## Y6Zn4SiAg6Pd4 [R3]
ML-r2SCAN results
interband contribution to ε_2 at 2 eV: 12.8

## MgPbTeO6 [P-31c, trigonal]
ML-DD-r2SCANH with spin-orbit coupling results
lowest direct band-to-band transition energy minus band gap in DD-r2SCANH: 0.036 eV

## Bi2MoO6 (100) covered by ScGe2 (021)
ML-r2SCAN+rVV10 results
interface dipole Δ: -0.59 eV

## CsKNbO3F [I4mm]
ML-r2SCAN + spin-orbit coupling results
k-linear spin-splitting coefficient of the valence band: 0.0772 eV Å

## Co4PtSb5 [P-62m, hexagonal]
ML-r2SCAN results
elastic tensor component C12: 88 GPa

## Na2Y3Si2BiSe6O5 [P-1, triclinic]
ML-r2SCAN+rVV10 results
estimated direct band gap: 2.49 eV

## Na2U2SiO8F2 [I4_1/amd, tetragonal]
ML-r2SCAN shifted to the HSE06 gap + spin-orbit coupling results
ideal solar cell efficiency for a 0.5 μm thick absorber with direct absorption only: 0.4 %

## C14H18CoI12O8 [P-1, triclinic]
ML-r2SCAN+rVV10 results
estimated direct band gap: 1.34 eV

## MgScBr3 [R-3, rhombohedral]
ML-r2SCAN+rVV10 results
bandgap calculated with spin–orbit coupling (SOC): 0.43 eV

## La5Ni2S2 [Cmcm]
ML-r2SCAN results
interband contribution to ε_2 at 0.5 eV: 71

## Rb2HPO3 [Pnma, orthorhombic]
ML-r2SCAN results
cell volume per atom: 18.0 Å3/atom

## ordered La3In0.5Al0.5 [P4/mmm, tetragonal]
ML-r2SCAN results
interband contribution to ε_2 at 3 eV: 9.2

## BaCoClO6 [P312, trigonal]
ML-r2SCAN shifted to the HSE06 gap results
Δn at 589 nm: 0.150

## C2/c Y2MoO6(100) on P42/mnm SnO2(100)
ML-r2SCAN+rVV10 results
interface dipole Δ: -1.50 eV

## BaZn4In6 [I-42m, tetragonal]
ML-r2SCAN results
E_form (SOC): -0.14 eV atom⁻¹

## interface between PtSn4 and β-Ga2O3 (001)
ML-r2SCAN with HSE06 band edges results
remark: this method failed a lab check
Schottky barrier height for holes: 3.33 eV